compound & symmetry & case & functional & remark & result \\
\hline
Gd5GeSbIr & P6_3/mcm & - & ML-r²SCAN+rVV10 & - & formation energy -0.90 eV per atom \\
Pt3Sn(111) bonded to MgF2(100) & - & - & ML-r²SCAN+rVV10 with HSE06 band edges & - & electron barrier 3.07 eV \\
amorphous Al43Ca41Si16 oxide & - & - & ML-r²SCAN with HSE06's shift & a learned potential made the glass; this method failed a lab check & predicted Tauc gap 5.70 eV \\
orthorhombic thulium cobaltite & - & - & ML-DFT (r2SCAN) & without LO-TO splitting & highest zone-center phonon 675 cm⁻¹ \\
amorphous As48Sb34Se18 & - & - & ML-hybrid DFT (HSE06) & a learned potential made the glass & predicted gap without tail states 1.42 eV \\
Ga5Al3As8 & P-4 & at 300 K & ML-r²SCAN+rVV10 & - & isotopically pure lattice thermal conductivity 34 W/(m K) \\
Ba3LaAl6Sn2 & Amm2 & - & ML-DFT (r2SCAN) & - & formation energy -0.45 eV per atom \\
In dissolved in Ag at 600 K & - & - & ML-DFT (r2SCAN) & - & free energy of segregation to grain boundaries -0.12 eV \\
Cu4FeAl3O8 & R-3m & - & ML-r²SCAN+U & without LO-TO splitting & highest zone-center phonon 777 cm⁻¹ \\
SrMgZnSb2 (10-12) & P3m1 & - & ML-RPBE & - & adsorption energy of C by RPBE 4.39 eV \\
TaMoRuPt & Pmmm & - & ML-DFT (r2SCAN) & - & plasma frequency 6.65 eV \\
amorphous La65Ti23Y12 oxide & - & - & ML-r²SCAN with HSE06's shift & a learned potential made the glass; this method failed a lab check & predicted Tauc gap 4.69 eV \\